Neural-network predictions for materials that may not exist (not calculations)

We ran ML-r²SCAN on cubic AlCu6Eu12 (Im-3) and found that its absorption of a small sphere in water (700 to 1350 nm) is 7.28 μm²/μm³. When orthorhombic Pd5BaAs2 (Immm) is calculated with ML-r²SCAN, the absorption of a small sphere in water (400 to 700 nm) is 20.4 μm²/μm³. We ran ML-r2SCAN+U on SrMnTeO6 (C2/c) and found that its gap slope with pressure is 24 meV/GPa. When tetragonal Ga8Nb4TiZr (I4/mmm) is calculated with ML-r²SCAN, the reflectance (650 nm) is 51.8 %.